Properties predicted by machine learning for known or invented materials (not calculations)

Mn2WO5 (C2/c) | ML-r2SCAN+U | valence-band hole effective mass 3.2 mₑ
Mo1 Zn5 Zr6 (Cmmm) | ML-r2SCAN | formation energy per atom -0.3 eV/atom
Ca2 Co1 Ta9 (Cmmm) | ML-r2SCAN | predicted band gap Eg 0.0 eV
As3 Au2 S3 (P1̄), neutral v_Au center, gold-rich environment | ML-r2SCAN | E_form 1.0 eV
largely disordered La₃Mo/amorphous hafnium oxide stack, interfacial oxygen 7 nm⁻² | ML-r2SCAN (remark: a learned potential made the glass; this method failed a lab check) | effective work function of the metal on the dielectric 3.3 eV
amorphous Ag65Al35 oxide | ML-r2SCAN+rVV10 (remark: a learned potential made the glass) | elastic modulus (E) 80 GPa
Cd1 Hg2 Se4 Zn1 (I4̄2m), Cd_Hg–Hg_Cd double antisite, charge: 0 | ML-r2SCAN | energy required to interchange two atoms on nearby lattice sites 0.0 eV
Ag (P6₃/mmc), dilute Ir impurity | ML-r2SCAN | enthalpy of solution from the pure element 1.5 eV